# Values estimated by a neural network for materials that may not exist (not simulated directly)

With ML-r2SCAN+rVV10 with HSE06 band edges, we obtain for HfO2(100) [P42/nmc] with a Co2AlSi2(11-20) [P-3m1] overlayer (remark: this method failed a lab check) an electron barrier height of 2.29 eV. With ML-r2SCAN+rVV10 with HSE06 band edges, we obtain for K2Te(110) [Fm-3m] with a ThIr5(0001) [P6/mmm] overlayer (remark: this method failed a lab check) an electron barrier height of 0.73 eV. With ML-r2SCAN+rVV10 with HSE06 band edges, we obtain for Pnnm NiSb2(110) on F-43m BAs(110) (remark: this method failed a lab check) an electron barrier height of 1.45 eV. Calculations on CaCO3(10-14) [R-3c] with a La(0001) [P63/mmc] overlayer with ML-r2SCAN+rVV10 with HSE06 band edges (remark: this method failed a lab check) yield an electron barrier height of 1.73 eV. Calculations on Pnma Ru4Si3(001) on Fm-3m ThO2(111) with ML-r2SCAN+rVV10 with HSE06 band edges (remark: this method failed a lab check) yield an electron barrier height of 2.38 eV. Calculations on InSe(0001) [P63/mmc] with a WB2(0001) [P63/mmc] overlayer with ML-r2SCAN+rVV10 with HSE06 band edges (remark: this method failed a lab check) yield an electron barrier height of 0.49 eV. With ML-r2SCAN+rVV10 with HSE06 band edges, we obtain for P63/mmc Ta2GaC(0001) on Pmn21 Ag3PS4(110) (remark: this method failed a lab check) an electron barrier height of 1.39 eV. With ML-r2SCAN+rVV10 with HSE06 band edges, we obtain for SiO2(100) [P41212] with a Ni3Se2(10-11) [R32] overlayer (remark: this method failed a lab check) an electron barrier height of 3.79 eV. With ML-r2SCAN+rVV10 with HSE06 band edges, we obtain for CaSnF6(01-12) [R-3] with a Nb(110) [Im-3m] overlayer (remark: this method failed a lab check) an electron barrier height of 0.84 eV. With ML-r2SCAN+rVV10 with HSE06 band edges, we obtain for SiO2(100) [I-42d] with a Co2AlSi2(11-20) [P-3m1] overlayer (remark: this method failed a lab check) an electron barrier height of 3.33 eV. Calculations on KNdTe2(0001) [R-3m] with a Pd3Sn(111) [Pm-3m] overlayer, coincidence cell 2 with ML-r2SCAN+rVV10 with HSE06 band edges (remark: this method failed a lab check; 4f levels left out) yield an electron barrier height of 1.77 eV. With ML-r2SCAN+rVV10 with HSE06 band edges, we obtain for Sr2Nb2O7(010) [Cmc21] with a ScS(100) [Fm-3m] overlayer (remark: this method failed a lab check) an electron barrier height of -0.05 eV.